Surrogate-model predictions

hexagonal PdTe(0001) deposited on rhombohedral KDyS2(0001) | estimated r2SCAN+rVV10 (remark: this method failed a lab check: work of separation) | work of separation: 0.4 J/m²
orthorhombic TaB(001) deposited on monoclinic Zn2V2O7(021) | estimated r2SCAN+rVV10 (remark: this method failed a lab check: work of separation) | work of separation: 2.9 J/m²